Surrogate-model predictions

Crystal  Theory  Remark  Result
SiGe (110) covered by Sr2NBr (10-14)  ML-r2SCAN+rVV10  -  ideal work of separation (W_sep) 1 J/m²
Ba2ZnN2 (001) covered by WC (11-20)  ML-r2SCAN+rVV10  this method failed a lab check: work of separation  ideal work of separation (W_sep) 1.8 J/m²
CuZn (110) on Sr-terminated SrHfO3 (010) (orthorhombic perovskite structure)  ML-r2SCAN+rVV10  this method failed a lab check: a work of adhesion's change between two substrates  separation work 1 J/m²
TiO (001) covered by Hf2Si (101)  ML-r2SCAN+rVV10  -  ideal work of separation (W_sep) 2.5 J/m²
ZrGe (110) covered by ScRh3 (100)  ML-r2SCAN+rVV10  -  ideal work of separation (W_sep) 4.2 J/m²
Nb (100) covered by Y2C3 (110)  ML-r2SCAN+rVV10  -  ideal work of separation (W_sep) 3.7 J/m²
NdGaO3 (100) covered by Ru4Si3 (001)  ML-r2SCAN+rVV10  this method failed a lab check: work of separation  ideal work of separation (W_sep) 2.3 J/m²
TaB2 (10-11) covered by Y5Ge3 (0001)  ML-r2SCAN+rVV10  -  ideal work of separation (W_sep) 2.5 J/m²
KCl (100) covered by GdSb (100)  ML-r2SCAN+rVV10  this method failed a lab check: work of separation  ideal work of separation (W_sep) 0.7 J/m²
TiRe (100) covered by Cu6Sn5 (110)  ML-r2SCAN+rVV10  -  ideal work of separation (W_sep) 3.7 J/m²
Li (100) covered by NbGe2 (0001)  ML-r2SCAN+rVV10  -  ideal work of separation (W_sep) 1.7 J/m²
BAs (110) covered by FeNi3 (110)  ML-r2SCAN+rVV10  this method failed a lab check: work of separation  ideal work of separation (W_sep) 3.6 J/m²
rhombohedral BaTiO3 (11-20) covered by ZnGeP2 (101)  ML-r2SCAN+rVV10  -  ideal work of separation (W_sep) 0.9 J/m²
YCu5 (0001) covered by Ti3Al (0001)  ML-r2SCAN+rVV10  -  ideal work of separation (W_sep) 4 J/m²
Pm-3m HfRu(110) on P-3m1 Mg3Sb2(0001)  ML-r2SCAN+rVV10  this method failed a lab check: work of separation  ideal work of separation (W_sep) 2 J/m²
Al (100) covered by SrHg (111)  ML-r2SCAN+rVV10  -  ideal work of separation (W_sep) 1.6 J/m²
Mg (0001) on NiGe (210) (MnP structure)  ML-r2SCAN+rVV10  this method has passed no lab check, and failed one on pairs that react  separation work 1.9 J/m²
Cu2SiSe3 (010) covered by AuSn4 (110)  ML-r2SCAN+rVV10  this method failed a lab check: work of separation  ideal work of separation (W_sep) 0.7 J/m²
HgF2 (110) covered by Ag2SO4 (011)  ML-r2SCAN+rVV10  -  ideal work of separation (W_sep) 0.9 J/m²
Co2FeAl (110) covered by Ti3AlN (110)  ML-r2SCAN+rVV10  -  ideal work of separation (W_sep) 4.6 J/m²
La (111) on LaOBr (001) (matlockite structure)  ML-r2SCAN+rVV10  this method failed a lab check: a work of adhesion's change between two substrates  separation work 0.6 J/m²
SnS (100) covered by Cu (110)  ML-r2SCAN+rVV10  this method failed a lab check: work of separation  ideal work of separation (W_sep) 1.2 J/m²
Fm-3m KF(100) on R-3m KLaS2(0001)  ML-r2SCAN+rVV10  -  ideal work of separation (W_sep) 0.3 J/m²
R-3m ScAlCO(01-12) on I-42d SiO2(001)  ML-r2SCAN+rVV10  -  ideal work of separation (W_sep) 1.5 J/m²